USiO4 in I41/amd | ML-r2SCAN+U (remark: without LO-TO splitting) | ω$_{max}$(Γ): 956 cm-1
SrMgSe$_{2}$ in R$\bar{3}$m | ML-r2SCAN+rVV10 (remark: without LO-TO splitting) | ω$_{max}$(Γ): 250 cm-1
Ag$_{2}$MgTe$_{2}$ in Ibam | ML-r2SCAN+rVV10 (remark: without LO-TO splitting) | ω$_{max}$(Γ): 257 cm-1
Na$_{2}$CeYSe$_{4}$ in P2/m | ML-r2SCAN+rVV10 (remark: without LO-TO splitting) | ω$_{max}$(Γ): 205 cm-1
NaTmSnS4 in Imma | ML-r2SCAN+rVV10 (remark: without LO-TO splitting) | ω$_{max}$(Γ): 340 cm-1
Gd$_{2}$CdO$_{4}$ in P321 | ML-r2SCAN meta-GGA (remark: without LO-TO splitting) | ω$_{max}$(Γ): 590 cm-1
CaScSi$_{2}$ in Cmcm | ML-r2SCAN meta-GGA (remark: without LO-TO splitting) | ω$_{max}$(Γ): 403 cm-1
RbNa$_{2}$YSi$_{6}$O$_{15}$ in Imma | ML-r2SCAN meta-GGA (remark: without LO-TO splitting) | ω$_{max}$(Γ): 1192 cm-1